Estimates, from a fitted model

For each compound: ML-estimated energy of formation [eV/atom]; ML-estimated volume per atom [Å³]; ML-estimated Debye temperature θ_D [K]; ML-estimated bulk modulus [GPa]; ML-estimated thermal conductivity [W/(m K)]
Ag$_{21}$Sb$_{3}$W$_{2}$O$_{24}$ is -0.82 14.24 228 80 0.86
Na3Sb2 is -0.45 30.1 193 20 1.03
Ge$_{3}$Rh$_{2}$ [P-4c2, no. 116] is -0.46 15.64 348 150 8.4
Mn$_{4}$HoAsO$_{18}$ is -1.47 15.58 296 33 2.46
EuBr$_{3}$ (europium(III) bromide) is -2.03 30.1 149 24 1.14
Ir$_{3}$Co$_{2}$O$_{8}$ is -1.01 10.72 379 210 12.1
Rh2In is -0.29 15.51 277 180 16.6
Pb$_{2}$MoNb$_{2}$Se$_{4}$O$_{18}$ is -1.63 14.61 306 44 1.23
Pt$_{2}$In is -0.49 16.68 228 190 14.0
MnHgO3 is -1.26 11.20 304 160 2.90
Pt$_{2}$Zr is -1.02 17.01 248 200 14.3
TbGa3(BO3)4 is -2.72 9.54 589 180 4.70
Cs3ClO5 is -1.28 22.1 161 21 0.67
Fe$_{3}$Li$_{3}$P$_{4}$O$_{16}$ is -2.35 11.20 578 79 5.00
Co2VGe is -0.32 11.97 380 210 15.3
EuOF (europium oxyfluoride) is -3.81 13.79 358 130 4.62